Estimated by a model fitted to DFT

## θ-Al2O3 (space group C2/m), interstitial Fe next to interstitial Ni
ML-DFT-HSE06 results
remark: shallow levels aren't counted
(4+/3+) charge transition level above the VBM: 1.33 eV

## HZO (space group Pc, #7), As$_{Hf}$–La$_{Zr}$, an ordered alloy
surrogate DFT-HSE06 results
remark: shallow levels aren't counted
(1+/0) charge transition level above the VBM: 0.7 eV

## beta-gallium oxide, B$_{Ga}$–Cl$_{O}$
ML-estimated DFT-HSE06 results
complex binding energy for (B$_{Ga}$–Cl$_{O}$)$^{2+}$ from B$_{Ga}^{1+}$ + Cl$_{O}^{1+}$ (positive if bound): 0.39 eV

## rutile titanium dioxide (space group P4$_2$/mnm, #136), C$_{O}$–Ni$_{i}$
estimated DFT-HSE06 results
complex binding energy for (C$_{O}$–Ni$_{i}$)$^{1+}$ from C$_{O}^{0}$ + Ni$_{i}^{1+}$ (positive if bound): 0.77 eV

## silicon, Co$_{i}$–Mn$_{i}$
estimated DFT-HSE06 results
complex binding energy for Fermi energy at the conduction band edge (positive if bound): 0.75 eV

## CuAu-type GaInAs$_2$, Vac$_{In}$–Vac$_{In}$, an ordered alloy
surrogate DFT-HSE06 results
complex binding energy for (Vac$_{In}$–Vac$_{In}$)$^{1-}$ from Vac$_{In}^{1-}$ + Vac$_{In}^{0}$ (positive if bound): 1.06 eV

## HfO2 (space group Pca21), Be on Hf's site next to interstitial Li
ML-DFT-HSE06 results
complex binding energy for (Be$_{Hf}$–Li$_{i}$)$^{1+}$ from Be$_{Hf}^{0}$ + Li$_{i}^{1+}$ (positive if bound): 1.27 eV

## bixbyite indium oxide (space group Ia$\bar{3}$, #206), F$_{i}$–Mn$_{i}$
surrogate DFT-HSE06 results
complex binding energy for Fermi level at the host's own trapped hole's level (positive if bound): 0.34 eV

## InGaZnO4 (space group P2/m), La on Ga's site next to a vacancy of Zn, an ordered alloy
estimated DFT-HSE06 results
complex binding energy for (La$_{Ga}$–Vac$_{Zn}$)$^{1+}$ from La$_{Ga}^{0}$ + Vac$_{Zn}^{1+}$ (positive if bound): 0.92 eV

## alpha-quartz SiO2 (space group P3221), Nb on Si's site next to interstitial H
ML-DFT-HSE06 results
complex binding energy for (Nb$_{Si}$–H$_{i}$)$^{2-}$ from Nb$_{Si}^{1-}$ + H$_{i}^{1-}$ (positive if bound): -0.11 eV

## boron nitride (space group F$\bar{4}$3m, #216), Ca$_{B}$–O$_{N}$
estimated DFT-HSE06 results
complex binding energy for Fermi energy at mid-gap (positive if bound): 2.44 eV

## β-silicon nitride, La$_{Si}$–Ti$_{Si}$
surrogate DFT-HSE06 results
complex binding energy for (La$_{Si}$–Ti$_{Si}$)$^{0}$ from La$_{Si}^{0}$ + Ti$_{Si}^{0}$ (positive if bound): 0.37 eV

## aluminum nitride, Cd$_{Al}$–Zn$_{Al}$
estimated DFT-HSE06 results
complex binding energy for (Cd$_{Al}$–Zn$_{Al}$)$^{2-}$ from Cd$_{Al}^{1-}$ + Zn$_{Al}^{1-}$ (positive if bound): -0.56 eV

## yttrium oxide (space group Ia$\bar{3}$, #206), interstitial Si (Si$_{i}$) diffusion, bixbyite, q=+2
ML-predicted DFT-HSE06 results
migration barrier: 1.79 eV

## cuprous oxide (space group Pn$\bar{3}$m, #224), interstitial As (As$_{i}$) diffusion, cuprite, q=+3
ML-estimated DFT-r2SCAN results
migration barrier: 0.82 eV

## disilicon dinitride oxide (space group Cmc2$_1$, #36), Cl$_{N}$–Cr$_{i}$
ML-DFT-HSE06 results
complex binding energy for (Cl$_{N}$–Cr$_{i}$)$^{3+}$ from Cl$_{N}^{2+}$ + Cr$_{i}^{1+}$ (positive if bound): -1.5 eV

## hexagonal lanthanum oxide, Y$_{La}$–C$_{i}$
surrogate DFT-HSE06 results
remark: shallow levels aren't counted
(2+/0) charge transition level above the VBM: 3.04 eV

## 3C-silicon carbide, Au$_{Si}$–Vac$_{C}$
ML-estimated DFT-HSE06 results
complex binding energy for (Au$_{Si}$–Vac$_{C}$)$^{1-}$ from Au$_{Si}^{2-}$ + Vac$_{C}^{1+}$ (positive if bound): 3.95 eV

## gallium arsenide, As-vacancy-assisted migration of As-site O, q=+2
ML-DFT-r2SCAN results
migration barrier: 2.39 eV

## rhombohedral LaAlO3 (space group R-3c), Cl on O's site next to N on O's site
ML-DFT-HSE06 results
complex binding energy for neutral pair from neutral constituents (positive if bound): 3.68 eV

## magnesium oxide, O-vacancy-assisted migration of O-site Se, q=0
surrogate DFT-r2SCAN results
migration barrier: 4.91 eV

## zinc oxide, interstitial Ti (Ti$_{i}$) diffusion, q=0
ML-estimated DFT-HSE06 results
migration barrier: 1.07 eV

## zinc blende SiGe, Pd$_{Si}$–F$_{i}$, an ordered alloy
surrogate DFT-HSE06 results
remark: shallow levels aren't counted
(1-/2-) charge transition level above the VBM: 0.87 eV

## cubic boron arsenide (space group F$\bar{4}$3m, #216), Ag$_{B}$–Si$_{B}$
ML-DFT-HSE06 results
complex binding energy for neutral pair from neutral constituents (positive if bound): 1.66 eV

## zinc selenide, F$_{Se}$–In$_{Zn}$
surrogate DFT-HSE06 results
complex binding energy for (F$_{Se}$–In$_{Zn}$)$^{0}$ from F$_{Se}^{1-}$ + In$_{Zn}^{1+}$ (positive if bound): 1.17 eV

## C (space group Fd-3m), Cd on C's site next to interstitial Cu
ML-predicted DFT-HSE06 results
complex binding energy for neutral pair from neutral constituents (positive if bound): 4.42 eV

## monoclinic ZrO2 (space group P21/c), Ca on Zr's site next to Li on Zr's site
estimated DFT-HSE06 results
complex binding energy for (Ca$_{Zr}$–Li$_{Zr}$)$^{5-}$ from Ca$_{Zr}^{2-}$ + Li$_{Zr}^{3-}$ (positive if bound): -0.87 eV

## rutile tin dioxide, Al$_{Sn}$–Y$_{Sn}$
surrogate DFT-HSE06 results
remark: shallow levels aren't counted
(0/1-) charge transition level above the VBM: 1.1 eV

## wurtzite BeO (space group P63mc), As on O's site next to N on O's site
estimated DFT-HSE06 results
complex binding energy for (As$_{O}$–N$_{O}$)$^{2-}$ from As$_{O}^{1-}$ + N$_{O}^{1-}$ (positive if bound): -0.55 eV

## gallium phosphide, P-vacancy-assisted migration of P-site Se, q=+2
ML-DFT-r2SCAN results
migration barrier: 2.76 eV